Estimated by a model fitted to DFT

According to estimated HSE06, the Si_Al–Fe_i pair in alpha-alumina (remark: shallow levels aren't counted) has a (-/+) charge transition level above the VBM of 6.48 eV. At the ML-HSE06 level, the Nb_Zr–Fe_i pair in m-zirconia (remark: shallow levels aren't counted) shows a (2-/-) charge transition level above the VBM of 5.19 eV. At the ML-estimated HSE06 level, In on Ga's site next to a vacancy of N in wurtzite GaN (space group P63mc) (remark: shallow levels aren't counted) shows a (0/+) charge transition level above the VBM of 2.9 eV. At the estimated HSE06 level, the B_Mo–Re_Mo pair in 2H-molybdenum disulfide (remark: shallow levels aren't counted) shows a (2-/-) charge transition level above the VBM of 0.97 eV. At the estimated HSE06 level, the F_i–Ni_i pair in 4H-silicon carbide (space group P63mc) (remark: shallow levels aren't counted) shows a (0/+) charge transition level above the VBM of 0.98 eV. At the ML-HSE06 level, Re on Hf's site next to Zr on Hf's site in monoclinic HfO2 (space group P21/c) (remark: shallow levels aren't counted) shows a (0/+) charge transition level above the VBM of 3.72 eV. At the ML-HSE06 level, the Mo_Al–Mo_Al pair in wurtzite aluminum nitride (remark: shallow levels aren't counted) shows a (+/2+) charge transition level above the VBM of 2.61 eV. At the ML-HSE06 level, the Bi_Ge–Li_i pair in diamond-cubic germanium (space group Fd-3m) (remark: shallow levels aren't counted) shows a (0/2+) charge transition level above the VBM of 0.58 eV. At the surrogate HSE06 level, the Sr_La–F_i pair in hexagonal lanthanum oxide (space group P-3m1) (remark: shallow levels aren't counted) shows a (-/0) charge transition level above the VBM of 1.06 eV. According to surrogate HSE06, interstitial F next to interstitial Mn in rhombohedral LaAlO3 (space group R-3c) (remark: shallow levels aren't counted) has a (2+/3+) charge transition level above the VBM of 1.23 eV. At the surrogate HSE06 level, the Cu_i–O_i pair in α-quartz silica (space group P3221) (remark: shallow levels aren't counted) shows a (0/+) charge transition level above the VBM of 2.85 eV. According to estimated HSE06, the Zn_C–Na_i pair in diamond (carbon) (remark: shallow levels aren't counted) has a (0/+) charge transition level above the VBM of 1.01 eV.